Surrogate-model predictions

HfZrO4 in Pc, Be on Zr's site next to Sc on Hf's site, an ordered alloy by ML-estimated HSE06 (remark: shallow levels aren't counted) => trap level E$_{t}$ − E$_{v}$ (+/0) 0.9 eV
4H-silicon carbide, B at the Si position complexed with Zn at the Si position by ML-predicted HSE06 (remark: shallow levels aren't counted) => trap level E$_{t}$ − E$_{v}$ (0/-) 0.44 eV
m-hafnium oxide, Na at the Hf position complexed with Sr at the Hf position by estimated HSE06 => E$_{b}$ ((Na$_{Hf}$–Sr$_{Hf}$)′′′ from Na$_{Hf}$′ + Sr$_{Hf}$′′, positive = bound) 0.73 eV
silicon, Li interstitial complexed with a Mn interstitial by estimated HSE06 => E$_{b}$ ((Li$_{i}$–Mn$_{i}$)$^{×}$ from Li$_{i}^{•}$ + Mn$_{i}^{×}$ + e⁻, positive = bound) 0.49 eV
rhombohedral perovskite lanthanum aluminate, In at the Al position complexed with Mo at the Al position by estimated HSE06 => E$_{b}$ ((In$_{Al}$–Mo$_{Al}$)$^{×}$ from In$_{Al}^{×}$ + Mo$_{Al}^{×}$, positive = bound) 0.06 eV
monoclinic zirconia, Cd at the Zr position complexed with a Ni interstitial by ML-estimated HSE06 => E$_{b}$ (E$_{F}$ = E$_{v}$ + E$_{g}$/2, positive = bound) 1.07 eV
hexagonal boron nitride, Be interstitial complexed with a Cl interstitial by ML-estimated HSE06 => E$_{b}$ (neutral pair from neutral constituents, positive = bound) 1.97 eV
AlAs in F-43m, N migration by the interstitial mechanism, zinc-blende, charge +2 by ML-r2SCAN => migration barrier 1.66 eV
alpha-quartz SiO2 in P3221, Ca on Si's site next to P on Si's site by ML-predicted HSE06 => E$_{b}$ ((Ca$_{Si}$–P$_{Si}$)$^{•}$ from Ca$_{Si}^{×}$ + P$_{Si}^{•}$, positive = bound) 1.13 eV
IGZO in P2/m, #10, Al at the Zn position complexed with Sc at the Zn position, long-range-ordered alloy by ML-predicted HSE06 => E$_{b}$ (E$_{F}$ = E$_{v}$ + E$_{g}$/2, positive = bound) -0.26 eV
beta-gallium oxide, As at the O position complexed with Zn at the Ga position by ML-estimated HSE06 (remark: shallow levels aren't counted) => trap level E$_{t}$ − E$_{v}$ (4+/2+) 1.57 eV
theta-alumina in C2/m, #12, Si at the O position complexed with a Be interstitial by ML-HSE06 => E$_{b}$ (n-type limit, E$_{F}$ = E$_{c}$, positive = bound) 1.05 eV
aluminum nitride, interstitial B diffusion, +1 charge state by ML-estimated r2SCAN => migration barrier 1.25 eV
A-lanthanum oxide, F at the O position complexed with Zr at the La position by ML-predicted HSE06 (remark: shallow levels aren't counted) => trap level E$_{t}$ − E$_{v}$ (0/2-) 5.03 eV
Y2O3 in Ia-3, I migration by the vacancy mechanism, bixbyite, on O's site, paired with a vacancy of O, charge +3 by ML-estimated HSE06 => migration barrier 2.25 eV
wurtzite GaN in P63mc, Sc on Ga's site next to Ti on Ga's site by surrogate HSE06 => E$_{b}$ (E$_{F}$ = E$_{v}$ + E$_{g}$/2, positive = bound) 0.13 eV
ordered zinc-blende SiGe, interstitial La diffusion, +1 charge state by estimated r2SCAN => migration barrier 1.68 eV
Cu2O in Pn-3m, Sr on Cu's site next to interstitial H by estimated HSE06 => E$_{b}$ ((Sr$_{Cu}$–H$_{i}$)$^{••}$ from Sr$_{Cu}^{•}$ + H$_{i}^{•}$, positive = bound) -0.05 eV
bixbyite scandium oxide, interstitial Br diffusion, -1 charge state by surrogate r2SCAN => migration barrier 1.65 eV